| crystal | symmetry | case | method | result |
|---|---|---|---|---|
| Mo₂SbSc₂Sr | P4/mmm | - | ML-r2SCAN | compressional wave velocity 4.69 km/s |
| F₁₁H₁₁Nb₂P₂Zr₂ | Ibam | - | ML-r2SCAN | ΔE_f with SOC -1.91 eV atom⁻¹ |
| Er₃InN | Pm3̄m | - | ML-r2SCAN | density of states at the Fermi energy 0.360 per eV per atom |
| CuInTl4S8 | Amm2 | - | ML-r2SCAN | predicted bandgap volume deformation potential α_V -2.47 eV |
| Al₉Fe₄Ga₃MgRa₂ | P1̄ | - | ML-r2SCAN | maximum plasma frequency 2.00 eV |
| Cd₂Cs₂Te₃ | I4/m | - | ML-r²SCAN+rVV10 | inverse volume compressibility 18 GPa |
| C₁₁H₁₅N₃O₄Te | P1̄ | - | ML-r²SCAN+rVV10 shifted to the HSE06 gap | refractive index at a wavelength of 589 nm 1.87 |
| Cu2Nb2O7 | P-1 | at 300 K | ML-r2SCAN | four-phonon scattering as a percentage of all scattering of heat-carrying phonons 10.7 |
| Al₃Cr₃F₁₉FeK | Cm | - | ML-r²SCAN+U | splitting between the top valence band and the next same-spin band 0.850 eV |
| Al₅Si₂Zr₄ | P2/m | - | ML-r2SCAN | maximum plasma frequency 3.14 eV |
| (011̄) Al(C₄H₆N₈)(N₃)₂ surface | P1̄ | - | ML-r²SCAN+rVV10 | E − E_VBM of occupied surface states 0.210 eV |
| B2VBr8 | C2/c | - | ML-r²SCAN+U+rVV10 shifted to the HSE06 gap | optical absorption coefficient for vertical transitions at a wavelength of 589 nm 0.0 per μm |